Estimated by a model fitted to DFT

hexagonal NbN(10-11) deposited on RbSmO2(10-11)
functional: surrogate r²SCAN+rVV10
remark: this method failed a lab check: work of separation
ideal work of separation: 0.97 J m-2

Fe3Al(111) deposited on YGe(001)
functional: surrogate r²SCAN+rVV10
ideal work of separation: 2.53 J m-2

CuGaSe2(110) deposited on Ca3AsN(100)
functional: surrogate r²SCAN+rVV10
ideal work of separation: 0.81 J m-2

HfH2(101) deposited on MgMoN2(10-12)
functional: surrogate r²SCAN+rVV10
remark: this method failed a lab check: work of separation
ideal work of separation: 3.04 J m-2